Rough figures, taken from calculations and perturbed at random

Q: What does approximate HSE06 give for a vacancy on the Ga sublattice adjacent to F in an interstitial position in GaN (gallium(III) nitride) (remark: v_Ga–F_i(-4) may not be converged; v_Ga–F_i can rearrange into a lower defect; F_i can rearrange into a lower defect)?
A: The binding energy Eb for EF at the CBM (positive = bound) is -0.53 eV.

Task: estimate the approximate HSE06 result for Be on Al's site next to Mg on Al's site in wurtzite AlN (space group P63mc).
Answer: binding energy Eb for (Be(Al)–Mg(Al))[1-] formed from Be(Al)[0] + Mg(Al)[1-] (positive = bound) 0.11 eV

Q: What does approximate HSE06 give for a F dopant on an O site adjacent to a Ge dopant on a Si site in quartz (silicon dioxide) (space group P3221) (remark: the host may rearrange around F_O(0))?
A: The binding energy Eb for (F(O)–Ge(Si))[0] formed from F(O)[0] + Ge(Si)[0] (positive = bound) is 1.73 eV.

Task: estimate the approximate HSE06 result for an As dopant on a Si site adjacent to a C dopant on a Si site in zinc-blende SiGe (space group F-43m) (atomically ordered alloy) (remark: As_Si–C_Si(+1) can rearrange into a lower defect; C_Si(0) can rearrange into a lower defect).
Answer: binding energy Eb for EF at midgap (positive = bound) 0.19 eV

Task: estimate the approximate HSE06 result for an O dopant on a P site adjacent to a S dopant on a P site in GaP (gallium(III) phosphide) (remark: the host may rearrange around O_P–S_P(0)).
Answer: binding energy Eb for neutral pair from neutral constituents (positive = bound) 1.76 eV

Task: estimate the approximate HSE06 result for a Sn dopant on an In site adjacent to a vacancy on the In sublattice in CuAu-type InGaAs2 (atomically ordered alloy) (remark: Sn_In–v_In can rearrange into a lower defect; v_In can rearrange into a lower defect).
Answer: binding energy Eb for (Sn(In)–V(In))[0] formed from Sn(In)[1+] + V(In)[1-] (positive = bound) 0.38 eV

Q: What does approximate HSE06 give for B on Ga's site next to Ga on As's site in zinc-blende GaAs (space group F-43m) (remark: B_Ga–Ga_As can rearrange into a lower defect)?
A: The binding energy Eb for EF at the VBM (positive = bound) is 0.76 eV.

Task: estimate the approximate HSE06 result for a vacancy of Al next to a vacancy of O in alpha-Al2O3 (space group R-3c) (remark: v_Al–v_O(+3) can rearrange into a lower defect; the host may rearrange around v_Al–v_O(+3); the host may rearrange around v_Al(+1); v_Al can rearrange into a lower defect).
Answer: binding energy Eb for (V(Al)–V(O))[3+] formed from V(Al)[1+] + V(O)[2+] (positive = bound) 1.03 eV

Q: What does approximate HSE06 give for a S dopant on a C site adjacent to a S dopant on a C site in 4H-silicon carbide?
A: The binding energy Eb for neutral pair from neutral constituents (positive = bound) is 0.27 eV.

Task: estimate the approximate HSE06 result for a W dopant on a Hf site adjacent to an Y dopant on a Zr site in HfZrO4 (HZO) (space group Pc) (atomically ordered alloy) (remark: the host may rearrange around Y_Zr(+1)).
Answer: binding energy Eb for Fermi level at the host's own trapped hole's level (positive = bound) -0.15 eV

Task: estimate the approximate HSE06 result for a Ga dopant on a Zr site adjacent to F in an interstitial position in monoclinic zirconium oxide (space group P21/c) (remark: the host may rearrange around F_i(0); F_i can rearrange into a lower defect).
Answer: binding energy Eb for (Ga(Zr)–F(i))[0] formed from Ga(Zr)[0] + F(i)[0] (positive = bound) 2.18 eV

Task: estimate the approximate HSE06 result for a C dopant on a S site adjacent to a Se dopant on a S site in 2H-molybdenum(IV) sulfide (space group P63/mmc).
Answer: binding energy Eb for EF at the VBM (positive = bound) -0.23 eV

Task: estimate the approximate HSE06 result for C on N's site next to P on Si's site in Si2N2O (space group Cmc21).
Answer: binding energy Eb for (C(N)–P(Si))[1+] formed from C(N)[0] + P(Si)[1+] (positive = bound) 0.5 eV

Task: estimate the approximate HSE06 result for Ba on Hf's site next to Y on Hf's site in monoclinic HfO2 (space group P21/c) (remark: Ba_Hf–Y_Hf(-1) has rearranged away from the named sites; the host may rearrange around Ba_Hf–Y_Hf(-1); the host may rearrange around Ba_Hf(0)).
Answer: binding energy Eb for (Ba(Hf)–Y(Hf))[1-] formed from Ba(Hf)[0] + Y(Hf)[1-] (positive = bound) 0.01 eV

Q: What does approximate HSE06 give for As on C's site next to As on C's site in C (space group Fd-3m) (remark: As_C–As_C(-1) has rearranged away from the named sites; the host may rearrange around As_C–As_C(-1); As_C–As_C(-1) may not be converged)?
A: The binding energy Eb for EF at the CBM (positive = bound) is 1.89 eV.

Task: estimate the approximate HSE06 result for a substitutional Pt atom adjacent to a substitutional S atom in Si (silicon).
Answer: binding energy Eb for neutral pair from neutral constituents (positive = bound) 1.82 eV